Machine-learning estimates for known or invented materials (not simulated directly).

When GaAs1−xSbx (x = 0.9375)/AlP1−xSbx (x = 0.625), strained to InP0.8125Sb0.1875 (001) is calculated with ML-HSE06 with spin–orbit coupling (remark: this method failed a lab check), the valence band offset ΔE_v (positive if lower in AlP0.375Sb0.625) is 0.7 eV.

When Sc2SeS2 [P-3m1, #164] is calculated with ML-r2SCAN, the average LTC at 300 K excluding isotope scattering, from r2SCAN Boltzmann transport calculations is 6 W/(m K).

When the (001) face of BePdSe2 [P42/mmc, #131] (from the bulk band edges) is calculated with ML-HSE06, the ionization potential is 5.9 eV.

We ran ML-r2SCAN with HSE06 band edges on an YCu2 contact to Si(100) (remark: this method failed a lab check) and found that its n-SBH is 0.2 eV.

We ran ML-r2SCAN and HSE06 on Co2CuO4 [Cmce, #64] and found that its electronic part of the relative permittivity (ε_el) is 6.1.

When amorphous Si0.52Zr0.48O1.15N0.567 is calculated with ML-r2SCAN+rVV10 (remark: a learned potential made the glass), the formation energy E_f is -2.6 eV/atom.

We ran ML-r2SCAN on Sc2TaTi4W [Amm2] and found that its predicted VBM–CBM gap is 0.0 eV.

When In0.1875Al0.125Ga0.6875As0.875Sb0.125/GaAs, strained to InP (001) is calculated with ML-HSE06 with spin–orbit coupling (remark: this method failed a lab check), the conduction band offset ΔE_c (positive if lower in In0.1875Al0.125Ga0.6875As0.875Sb0.125) is 0.0 eV.

We ran ML-r2SCAN with HSE06 band edges on a NbPd3 contact to α-Ga2O3(0001) (remark: this method failed a lab check) and found that its n-SBH is 0.8 eV.

We ran ML-HSE06 with spin–orbit coupling on AlxGa1−xN (x = 0.1875)/ZnO, strained to GaN (10−10) (remark: this method failed a lab check) and found that its conduction band offset ΔE_c (positive if lower in Al0.1875Ga0.8125N) is -0.6 eV.

We ran ML-r2SCAN+rVV10 with HSE06 band edges on Pm-3m TiIr3(110) on P-4m2 InGaAs2(001) [zincblende (100)], fit 4 (remark: this method failed a lab check) and found that its n-SBH is 0.2 eV.

We ran ML-r2SCAN+rVV10 on the HfSiS/1L-GaSe contact and found that its unrelaxed interfacial cleavage energy is 0.3 J/m².

We ran ML-r2SCAN+rVV10 on RbPbYCl6 [P-31c, #163] and found that its m_e* is 4 m_e.

When NbAu2Zn [P4/mmm, #123] is calculated with ML-r2SCAN, the ħω_p is 6.8 eV.

We ran ML-G0W0 with spin-orbit coupling on CaSr2O2Br2 [C2/m, #12] and found that its predicted VBM–CBM gap is 5.9 eV.

When the (100) surface of HfRhGa4 [Cmcm] is calculated with ML-r2SCAN, the WF is 4.5 eV.

When AlSbSe3 [P4/m] is calculated with ML-r2SCAN+D4 (remark: without LO-TO splitting), the highest-frequency Γ mode without LO–TO splitting is 408 cm-1.

We ran ML-r2SCAN on YGaNb2O8 [I-4m2] (remark: without LO-TO splitting) and found that its highest-frequency Γ mode without LO–TO splitting is 878 cm-1.

We ran ML-HSE06 on Cr on Mg's site in Mg2VN3 [Cmc21] (remark: further charges may be stable) and found that its (0/-) level relative to the valence band maximum is 2.9 eV.

When amorphous B68C15Co13H4 (1.800 g/cm3) is calculated with ML-r2SCAN+rVV10 (remark: a learned potential made the glass), the Young's modulus is 177 GPa.

We ran ML-r2SCAN on the (111) surface of CoBe2 [Fd-3m] and found that its WF is 4.6 eV.

When a Ni2In contact to Cd2SeTe(001) is calculated with ML-r2SCAN, the interfacial energy σ is 0.3 J/m².

When SrHfxTi1−xO3 (x = 0.5)/BaZrxGe1−xO3 (x = 0.75), strained to BaGeO3 (001) is calculated with an ML model of a dielectric-dependent hybrid with spin–orbit coupling (remark: this method failed a lab check), the valence band offset ΔE_v (positive if lower in BaZr0.75Ge0.25O3) is 0.1 eV.

When amorphous 43.5CaO-17.4B2O3-32.3SiO2-6.8Al2O3 (mol%) is calculated with ML-r2SCAN+rVV10 (remark: a learned potential made the glass), the Young's modulus is 66 GPa.